Within ML-r2SCAN, La2AlRhO6 (#162) is found to have a B/G ratio of 2.25.
Within ML-r2SCAN, AuZr2Ga6 (#191) is found to have a B/G ratio of 2.41.
LaCu2Al (#166) was studied in ML-r2SCAN, where its B/G ratio equals 2.70.
Cr2CoPt (#139) was studied in ML-r2SCAN, where its B/G ratio equals 1.52.
Rb2NaPO4 (#36) was studied in ML-r2SCAN, where its B/G ratio equals 2.39.
Mg3Cu5 (Cmmm) was studied in ML-r2SCAN, where its B/G ratio equals 2.76.
Within ML-r2SCAN, YZrPtAl (#99) is found to have a B/G ratio of 2.66.
Within ML-r2SCAN, Y4C4Br3F3 (#187) is found to have a B/G ratio of 1.99.
CaSb2SeF14 (#10) was studied in ML-r2SCAN+rVV10, where its B/G ratio equals 2.15.
Within ML-r2SCAN, Cu10Sn5Sb4P6 (#65) is found to have a B/G ratio of 2.39.
Within ML-r2SCAN, CoNi10Ge7 (#44) is found to have a B/G ratio of 2.52.
CoHf2Mo (#123) was studied in ML-r2SCAN, where its B/G ratio equals 2.42.